K₂Se₂ (#189) by ML-r2SCAN+rVV10 and r2SCAN -> maximum thickness-mode electromechanical coupling coefficient k_t² 0.09 %
LiBiS₂ (#156) by ML-r2SCAN+rVV10 and r2SCAN -> maximum thickness-mode electromechanical coupling coefficient k_t² 6.92 %
KNdP₄O₁₂ (#4) by ML-r2SCAN -> maximum thickness-mode electromechanical coupling coefficient k_t² 2.09 %
Ba2MgSbAs (Cmc21) by ML-r2SCAN+rVV10 and r2SCAN -> maximum thickness-mode electromechanical coupling coefficient k_t² 2.30 %